These calculated values have been blurred a little, so none is exact.

Modelling diffusion of gold-site silicon via gold vacancies in fcc gold with approximate r2SCAN, one finds that the E_b (solute–vacancy, positive = attractive) is 0.35 eV.
For the barrier height for electrons going from the first layer to the second layer of the Sr₀.₅Ca₀.₅SnO₃/SrZr₀.₇₅Ti₀.₂₅O₃ interface, strained to Sr₀.₅Ca₀.₅SnO₃ (001) (remark: this method failed a lab check: barrier for electrons), approximate dielectric-dependent hybrid + SOC yields about 0.65 eV.
For a Σ19(116) grain boundary in Cu with O in hole 2 and C in hole 3 and S for its roomy atom, the segregation energy normalised per defect expected from approximate r²SCAN (VASP, on a learned potential's structure, cutoff ev: 450, mesh ang: 32) is -0.12 eV.
Evaluating the highest solute-jump saddle-point energy E_sp for diffusion of oxygen-site nitrogen via oxygen vacancies in wurtzite beryllia (singly positive) with approximate HSE06 gives about 1.7 eV.
According to approximate r²SCAN+rVV10, the interfacial work of separation for Fe(110)/TaN-terminated TaN(112̄1) (ε-TaN type) equals about 3.42 J/m².
Entry for Mn in place of Al or Ga at the interface of Al0.25Ga0.75As on GaAs(001) (1.56×10¹⁴ per cm²): approximate HSE06 solute energy within Al₀.₂₅Ga₀.₇₅As referenced to that within GaAs = about 0.15 eV.
In the approximate r²SCAN with HSE06 band edges description of YRh5 on 4H-SiC(0001) (remark: this method failed its lab check), the barrier height Φ_Bp is 1.67 eV.
The value we adopt for the approximate r2SCAN migration barrier height along [0 0 1] of Gaᵢ migration in zircon-type ZrSiO₄ (singly positive) is about 0.21 eV.
For the barrier height for electrons going from the substrate to the film for Sb₂Te₃(0001) with a CaZnF₄(001) overlayer, the approximate r²SCAN+rVV10 with HSE06 band edges value is about 2.3 eV.
At the approximate r2SCAN level, the charge-state transition level (−1/0) referenced to the VBM for Lu on Hf's site next to Sn on Hf's site in monoclinic HfO2 (P21/c) is about 0.24 eV.
For the barrier height Φ_Bn for Si(001) covered by SrSi, with In segregated at the interface (remark: this method failed its lab check), the approximate r²SCAN with HSE06 band edges value is about 0.74 eV.
The approximate r²SCAN+rVV10 with HSE06 band edges barrier height for holes going from the bottom layer to the top layer for a vertical In2Se3-tet/Bi₂Se₃ heterostructure of monolayers (remark: unreliable, as it has next to no gap; this method failed a lab check: barrier for holes) is about -0.6 eV.
